Estimates, from a fitted model

For each compound: ML-estimated bandgap [eV]; ML-estimated thermal conductivity [W/m·K]; ML-estimated Debye temperature [kelvins]
Tl2NiGeSe4 = 0.97, 0.53, 159
Si0.02Ge0.98 = 0.74, 16.8, 367
Cu0.36Zn0.64SeO3 = 2.98, 1.99, 307
MoS1.91Se0.09 (P63/mmc) = 1.82, 53, 311
SbO2F = 3.57, 11.1, 399
iron ruthenium oxide Fe2Ru2O7 = 0.78, 10.2, 554
gallium iron oxide Ga1.3Fe0.7O3 = 2.55, 7.4, 585
strontium mercury cadmium selenide SrHg0.95Cd0.05Se2 = 1.63, 0.465, 175
Rb2Mg2(SeO4)3 = 5.07, 1.77, 330
TbFe2O4 = 0.39, 4.20, 442
Cs2WO2F4 = 4.59, 0.80, 162
K3Gd3Zn3WS11 = 2.56, 1.10, 232
Cu2.09Zn1.06Ge0.9025Si0.0475Se4 = 1.41, 2.79, 267
Ag2Ni0.04Co0.96Te2O6 = 2.76, 0.72, 227
manganese mercury sulfide Mn0.98Hg0.02S = 3.10, 4.23, 297
V0.75Ru2.25As2O9 (P4bm) = 1.13, 4.80, 406
cobalt zinc oxide Co0.79Zn0.21O = 2.82, 6.3, 470
LiAlS2 (lithium aluminum disulfide) = 4.84, 10.4, 420
rubidium potassium calcium fluoride Rb0.98K0.02CaF3 (Pnma) = 10.88, 2.27, 354
Cs3Bi0.18Sb1.82Br9 = 2.48, 0.287, 127
W0.75Si0.25Se2 = 1.31, 6.5, 215
copper palladium chloride Cu0.95Pd0.05Cl2 = 2.09, 1.99, 178
zirconium titanium sulfide Zr0.9Ti0.1S3 = 1.81, 3.98, 302
CuInS0.51Se1.49 = 1.10, 3.12, 231
CuPtC4N4 = 3.37, 3.55, 205
Sr0.5Ba0.5CuAsNaO5 = 2.47, 2.02, 376
Bi0.75As0.25Al2Se4 = 1.65, 0.88, 201
Li0.93Zn0.07Ge1.9Ga0.1N3 = 3.74, 16.3, 627
Sr4Bi5.8Sb0.2Se13 = 0.56, 0.71, 192
Ca2ScAsO6 = 4.03, 4.29, 634
gallium indium phosphide Ga0.8In0.2P = 2.24, 20.0, 405
Na2CoS2O8 = 4.05, 2.45, 438